Rough figures, taken from calculations and perturbed at random

According to approximate HSE06, the Mg vacancy next to an O vacancy in rock-salt MgO has a thermodynamic charge transition level (0/-1) from the valence band of 3.89 eV.
According to approximate HSE06, a complex of a Ti_Hf substitution and a vacancy on the O site in polar orthorhombic HfO2 has a complex binding energy for total charge -4 of 0 eV.
At the approximate HSE06 level, the first-neighbour pair formed by one C atom in place of a host B atom and S on the N sublattice in cubic BN (remark: C_B–S_N can rearrange into a lower defect) shows an energy of the +2/+1 transition above the valence band top of 4.1 eV.
At the approximate HSE06 level, C occupying one O site with an interstitial F atom as its nearest neighbour in low quartz (SiO2) (remark: C_O–F_i(+3) can rearrange into a lower defect; C_O–F_i(+3) may not be converged; C_O–F_i can rearrange into a lower defect; the host may rearrange around C_O–F_i(+3); F_i(+1) can rearrange into a lower defect; F_i can rearrange into a lower defect) shows a fixed-charge binding energy (q = +3) of 4.51 eV.
According to approximate HSE06, Ge on Zr's site next to Mg on Zr's site in monoclinic ZrO2 (remark: the host may rearrange around Ge_Zr–Mg_Zr(0); the host may rearrange around Mg_Zr(+2)) has a Fermi-level-dependent binding energy at the host's own trapped hole's level of -0.14 eV.
At the approximate HSE06 level, Hf substituting for Al beside substitutional Ge on the Al sublattice in 2H-AlN shows a transition level above valence band (-1/-2) of 5.35 eV.
At the approximate HSE06 level, a complex of substitutional C on the O sublattice and an In atom occupying a Ga site in beta-Ga2O3 (C2/m) shows a complex binding energy, C_O(-1) + In_Ga(0) → C_O–In_Ga(-1) of -0.19 eV.
At the approximate HSE06 level, S substituting for Si paired with Te on the Si site in silicon shows a binding energy associated with S_Si(0) + Te_Si(0) → S_Si–Te_Si(0) of 1.95 eV.